A fitted model's guesses for materials that may not exist (not simulated directly)

When tetragonal La$_{2}$Pt$_{3}$AlSi$_{4}$ in P$\bar{4}$m2, tetragonal is calculated with ML-DFT (r2SCAN), the plasma frequency is 4.30 eV.